Calculated results with some random noise added

With approximate hybrid DFT (HSE06), we obtain for the Fᵢ–Ti_Hf complex in monoclinic HfO₂ [No. 14] (remark: Ti_Hf–F_i can rearrange into a lower defect; F_i can rearrange into a lower defect) an E_bind (positive means attraction) for (Ti_Hf–Fᵢ)[-2] from Ti_Hf[-1] + Fᵢ[-1] of 0.26 eV.